Surrogate-model predictions:

Q: What does ML-r2SCAN on a learned potential's paths give for vacancy-mediated potassium self-diffusion in potassium uranate (space group I4/mmm, no. 139) (ion charge: 1, path: the easiest)?
A: The activation barrier for hopping is 0.82 eV.

Task: estimate the ML-DFT-r2SCAN result for SrPa2O6 (space group Pnma, no. 62).
Answer: optical dielectric constant 4.32

Task: estimate the ML-r2SCAN with HSE06's shift result for a-Si0.69B0.31O0.41N0.96 (remark: a learned potential made the glass; this method failed a lab check).
Answer: estimated E_g (Tauc) 4.65 eV

Q: What does ML-DFT-r2SCAN give for PbZn31O16Se16 (space group C2)?
A: The enthalpy of formation is -1.14 eV per atom.

Task: estimate the ML-RPBE result for the (001) surface of CuAu (space group P4/mmm).
Answer: ΔE_ads(OH) at the RPBE level 0.35 eV

Q: What does ML-r2SCANh give for Ba(SCN)Br (space group P21/m) (remark: without LO-TO splitting)?
A: The highest phonon wavenumber at q = 0 (without LO–TO splitting) is 2138 1/cm.

Task: estimate the ML-DFT-HSE06 result for Cs2RhF5 (space group C2/m).
Answer: estimated band gap 3.90 eV

Q: What does ML-DFT-r2SCAN give for La4Al6Te15 (space group C2/c, no. 15) (remark: without LO-TO splitting)?
A: The highest phonon wavenumber at q = 0 (without LO–TO splitting) is 369 1/cm.